Machine-learning estimates, not calculations

- wurtzite GaN in P63mc, Ge on Ga's site next to interstitial Cu: ML-estimated HSE06 binding energy (positive if they attract) (Fermi level at the conduction band's bottom) 0.78 eV
- α-aluminium oxide, Be(Al)–Y(Al) pair: ML-predicted HSE06 (remark: shallow levels aren't counted) transition level above valence band (+2/+1) 0.33 eV
- monoclinic hafnium dioxide, Lu(Hf)–P(O) pair: surrogate HSE06 (remark: shallow levels aren't counted) transition level above valence band (0/-2) 2.82 eV
- 2H-aluminium nitride, H(i)–N(i) pair: surrogate HSE06 (remark: shallow levels aren't counted) transition level above valence band (+1/0) 1.4 eV
- 4H-SiC in P63mc, Cl on C's site next to interstitial vanadium (V, which isn't a vacancy): estimated HSE06 (remark: shallow levels aren't counted) transition level above valence band (0/-1) 2.96 eV
- alpha-quartz silicon(IV) oxide, Ba(Si)–N(i) pair: ML-HSE06 (remark: shallow levels aren't counted) transition level above valence band (+1/0) 1.86 eV
- hexagonal boron nitride, B(i)–Na(i) pair: ML-HSE06 (remark: shallow levels aren't counted) transition level below conduction band (-1/-2) 0.01 eV
- bixbyite indium sesquioxide in #206, Ga(In)–Mn(i) pair: estimated HSE06 (remark: shallow levels aren't counted) transition level above valence band (+3/+2) 1.39 eV
- ZB gallium monoarsenide, Cu(Ga)–W(Ga) pair: ML-predicted HSE06 binding energy (positive if they attract) (Cu_Ga(-1) + W_Ga(+2) → Cu_Ga–W_Ga(+1)) 1.22 eV
- cubic carbon (C) in #227, Si(C)–N(i) pair: surrogate HSE06 binding energy (positive if they attract) (Fermi level at the conduction band's bottom) 0.51 eV
- diamond cubic elemental silicon in #227, N(Si)–Li(i) pair: ML-HSE06 (remark: shallow levels aren't counted) transition level above valence band (+1/0) 0.01 eV
- zinc-blende ZnSe in F-43m, P on Zn's site next to Se on Zn's site: surrogate HSE06 binding energy (positive if they attract) (P_Zn(+1) + Se_Zn(+1) → P_Zn–Se_Zn(+2)) 0 eV
- rock-salt magnesium monoxide, Br(O)–Li(Mg) pair: ML-HSE06 binding energy (positive if they attract) (Br_O(+1) + Li_Mg(-1) → Br_O–Li_Mg(0)) 1.11 eV
- antiferrodistortive strontium titanium oxide, Be(Ti)–Mg(Ti) pair: ML-HSE06 binding energy (positive if they attract) (between neutral defects) 0.82 eV
- alpha-quartz GeO2 in P3121, In on Ge's site next to S on O's site: surrogate HSE06 (remark: shallow levels aren't counted) transition level above valence band (0/-1) 2.66 eV
- monoclinic ZrO2 in P21/c, vacancy of O next to interstitial Fe: ML-estimated HSE06 binding energy (positive if they attract) (v_O(+1) + Fe_i(+1) → v_O–Fe_i(+2)) 0.77 eV